Output of a DFT surrogate for materials that may not exist (not first-principles results).

Crystal, Space group, System, Theory, VBM depth below vacuum [eV]
(010) La2MgZnSe5 surface, "Cmc21, no. 36", from the bulk band edges, ML-HSE06, 6.1
(100) CaTi11O20 surface, "P-1, no. 2", from the bulk band edges, ML-r2SCAN+U, 3.9
copper thiogallate (CuGaS2), "I-42d, no. 122", "(100)-oriented surface, from the bulk band edges", ML-HSE06, 6.0
(101) RbIn4Ag3I16 surface, "I4/m, no. 87", from the bulk band edges, ML-HSE06, 6.6
iron(III) oxyhydroxide (FeO(OH)), "Pnma, no. 62", "(121)-oriented surface, from the bulk band edges", ML-r2SCAN+U, 7.0
(100) Al2SnO5 surface, "Cmcm, no. 63", from the bulk band edges, ML-r2SCAN, 6.8
scandium orthoaluminate (ScAlO3), "C2/c, no. 15", "(001)-oriented surface, from the bulk band edges", ML-HSE06, 7.7
(100) K2ZrTeS2 surface, "Cmcm, no. 63", from the bulk band edges, ML-r2SCAN+rVV10, 4.0
(102) Li2CdSiO4 surface, "I-42m, no. 121", from the bulk band edges, ML-HSE06, 7.3
As2O5, C2/m, "(105) surface, from the bulk band edges", ML-HSE06, 10.3
(10-10) Rb2HfBr2F4 surface, "P63mc, no. 186", from the bulk band edges, ML-HSE06, 7.0
(110) BaSrLuBiO6 surface, "F-43m, no. 216", from the bulk band edges, ML-r2SCAN, 6.3
(101) CsRb8Sn3Pb2F19 surface, "C2/m, no. 12", from the bulk band edges, ML-HSE06, 5.1
(010) Na3LiZn4B4O12 surface, "P21/c, no. 14", from the bulk band edges, ML-HSE06, 7.0
(110) BiAlCrO6 surface, "P42nm, no. 102", from the bulk band edges, ML-HSE06, 7.9
magnesium titanium trioxide (MgTiO3), "R-3, no. 148", "(01-12)-oriented surface, from the bulk band edges", ML-HSE06, 7.6